LuMn8Nb8Sb7O48 (P1), (110) surface
functional: ML-r2SCAN meta-GGA
surface energy per unit area: 1.02 J m-2